The following values are all machine-learning estimates of the named functional's results, rather than calculations or measurements. Some random noise has been added.

Our ML-predicted HSE06 estimate of the interstitial detachment energy (cost of moving the added interstitial far from the cluster, all species neutral) for germanium containing a single Li interstitial attached to a dopant-vacancy complex of composition Si2V is 1.74 eV.
Our ML-predicted HSE06 estimate of the neutral complex binding energy for the 1NN complex of an extra Mn atom between lattice sites with vanadium on the Ge sublattice in SiGe (F-43m) is 1.9 eV.
The binding energy (drop in energy from two distant neutral defects to one neutral pair) for a pair of adjacent defects in silicon comprising an interstitial Mo atom and an extra N atom between lattice sites, according to ML-predicted HSE06, is 1.5 eV.
Checked the ML-predicted HSE06 binding energy (cost of moving the two defects far apart, all species neutral) for SiGe (F-43m) containing a single Mg atom replacing Ge and the Sn-on-Si substitution as nearest neighbours and got 0.2 eV.
For a defect pair in SiGe with one Zr atom in an interstitial position next to Sb on the Ge sublattice, we find the ML-predicted HSE06 neutral-state binding energy to be 0.4 eV.
Based on ML-predicted HSE06, the interstitial detachment energy (cost of moving the added interstitial far from the cluster, all species neutral) for the complex formed when an extra Cl atom between lattice sites joins the vacancy-dopant cluster As4V in silicon is estimated at 1.20 eV.
The predicted neutral-pair binding energy for an extra Pd atom between lattice sites and C on the Ge sublattice side by side in germanium, using ML-predicted HSE06, is 0.4 eV.
ML-predicted HSE06 predicts the binding energy (cost of moving the two defects far apart, all species neutral) for an interstitial N atom in the first coordination shell of a single La atom replacing Si in SiGe to be 2.00 eV.
The capture energy (drop in energy on adding one neutral interstitial to the neutral cluster) for an extra Nb atom between lattice sites added to a cluster of four Sb substituted next to a vacancy in silicon, according to ML-predicted HSE06, is 0.9 eV.
